{"formula": "film of Li2O(111) (Fm-3m) on Ar(111) (Fm-3m), lattice match 4", "xc": "ML-r2SCAN+rVV10 with HSE06 band edges", "valence-band offset (Li2O minus Ar) [eV]": 5.80}
{"formula": "orthorhombic BCl2O2Rb3 (001)", "sg": "Immm", "xc": "ML-DFT-r2SCAN", "surface energy per unit area [J m-2]": 0.17}
{"formula": "cubic Cs2HgSe (cesium mercury selenide)", "sg": "Fm-3m", "case": "(111) facet, from the bulk band edges", "xc": "ML-r2SCAN+rVV10", "ionization potential [eV]": 3.17}
{"formula": "orthorhombic CsCePdTe3 (cesium cerium palladium telluride)", "sg": "Pmmm", "case": "(102) facet", "xc": "ML-RPBE", "O adsorption energy (RPBE) [eV]": 0.19}